crystal & space group & theory & result \\
\hline
Y2CaSe3 & Immm & ML-r2SCAN & lightness in the CIE L*a*b* color space 56.5 \\
InZnRbAs2 & I-4m2 & ML-HSE06 & estimated minimum vertical gap between the valence and conduction bands 0.82 eV \\